Formula & Space group & Theory & Remark & Result \\
\hline
Al7 Hf3 Pa1 Rh6 & No. 2 & ML-r2SCAN meta-GGA & - & estimated E$_g$ 0.0 eV \\
F-43m YPtSb(110) on Fm-3m YH2(110), fit 3 & - & ML-r²SCAN+rVV10 & this method failed a lab check & ideal work of separation 1.6 J m-2 \\